A fitted model's guesses for materials that may not exist.

With ML-r2SCAN meta-GGA, we obtain for the Ta$_{2}$CuC (10$\bar{1}$4) surface (space group No. 166) a workfunction of 4.17 eV.

Calculations on a-Al$_{2}$O$_{3}$ covered by largely disordered AuRu with ML-r2SCAN meta-GGA (remark: a learned potential made the glass; this method failed a lab check) yield an eWF of 5.03 eV.

Calculations on a-Mg$_{0.8}$Sr$_{0.2}$O in contact with 1L tungsten disulfide with ML-r2SCAN with hybrid band edges (remark: a learned potential made the glass; this method failed a lab check) yield an electron barrier height of 2.97 eV.

With ML-r2SCAN on a learned potential's paths, we obtain for migration of the oxygen vacancy in NaTe$_{3}$O$_{8}$ (space group No. 61) (path: the easiest) a migration barrier of 0.71 eV.

With ML-r2SCAN meta-GGA, we obtain for a neutral In vacancy in In3GaP4 (space group P-43m) (In-rich) a ΔE$_{f}$ of 4.51 eV.

Calculations on MgBe$_{2}$S$_{3}$ (space group No. 9) with ML-r2SCAN+rVV10 yield an effective mass (holes) of 0.95 m_e.

With an ML model of a dielectric-dependent hybrid + SOC, we obtain for PbGeO3/NaSbO3 on LaScO3(001) (remark: this method failed a lab check) a ΔE$_{v}$ (PbGeO$_{3}$ relative to NaSbO$_{3}$) of 1.33 eV.

Calculations on Nb$_{2}$Ga$_{8}$Ni$_{5}$Pd$_{5}$ (space group No. 10) with ML-r2SCAN meta-GGA yield a predicted electronic band gap of 0.00 eV.